A fitted model's guesses for materials that may not exist.

| Compound | Space group | Case | Method | Remark | Result |
|---|---|---|---|---|---|
| orthorhombic intermetallic Mg₄Sc₃Co₃Cu | Pnma | - | ML-DFT (r2SCAN) | - | energy of formation -0.07 eV per atom |
| amorphous Si61Y24Ti15 oxynitride with 36% N | - | - | ML-DFT (r2SCAN) | a learned potential made the glass | predicted gap with tail states 2.28 eV |
| rhombohedral Ni₂As₃ (nickel arsenide) | R3̄c | (0001) surface plane | ML-RPBE | - | adsorption energy of H by RPBE 0.23 eV |
| orthorhombic AlZn₂Ag₃TeS₆ (110) | Pmn2₁ | - | ML-DFT (r2SCAN) | - | ionization potential 5.51 eV |
| tetragonal In₂TeSe₄ | I4/m | fluorine substituting for selenium | an ML model of the study of a defect (r²SCAN+rVV10, against HSE06's band edges, with one trapped carrier's self-interaction removed) | further charges may be stable | defect's formation energy in mid-gap, under the growth that favours it 1.23 eV |
| tetragonal In₂TeO₄ (110) | I4/m | from the bulk band edges | ML-r²SCAN+rVV10 | - | ionization potential 5.23 eV |
| monoclinic La₂Pt₂O₇ (lanthanum platinum oxide) | C2/c | - | ML-DFT (r2SCAN) | - | mean electron mass 1.57 electron masses |
| orthorhombic Zr₂SnO₆ (zirconium tin oxide) | Pbcn | nitrogen substituting for oxygen | ML-r²SCAN with HSE06 band edges | further charges may be stable | transition level above valence band (0/-1) 2.42 eV |
| CsScTe2 | R-3m | at 300 K | ML-r²SCAN+rVV10 | - | isotopically pure lattice thermal conductivity 2.32 W/(m K) |
| amorphous Te-Mg-Sc-O (cation ratio Te:Mg:Sc = 47:45:8) | - | - | ML-DFT (r2SCAN) | a learned potential made the glass | formation energy -2.16 eV/atom |
| CsYZnTe3 | Cmcm | Pd on Y's site | ML-r²SCAN with HSE06 band edges | further charges may be stable | transition level above valence band (+1/0) 0.16 eV |
| amorphous Zn-Ge-In-Sn-O (cation ratio Zn:Ge:In:Sn = 45:26:20:9) | - | - | ML-r²SCAN+rVV10 | a learned potential made the glass | Young's modulus 94 GPa |
| orthorhombic Sr₁₀Ga₅Cu₃Ag₂Rh₅ | Imm2 | - | ML-DFT (r2SCAN) | - | energy of formation -0.40 eV per atom |
| amorphous Sb65Y20Al15 oxide | - | - | an ML model of a learned potential | - | density 4.51 g/cm³ |
| monoclinic VBrClF₂ | P2/c | - | ML-r²SCAN+U and HSE06 | - | static permittivity 8.7 |
| LiZnPO4·H2O | Pna21 | - | ML-DFT (r2SCAN) | - | electronic permittivity by r2SCAN 2.40 |